Compound	Symmetry	Case	Method	Result
La7AsN5	Cmcm	(041) surface	ML-RPBE	DFT-RPBE adsorption energy E_ads of S -3.18 eV
monoclinic Li3VMnO5	Cm	-	ML-r2SCAN+U	m_e* 4.4 m_e
tetragonal SrZnSe2	I-42d	-	ML-r2SCAN+rVV10	m_e* 0.228 m_e
tetragonal LiMgAs	P4/nmm	(101) facet	ML-r2SCAN+rVV10	IP 3.70 eV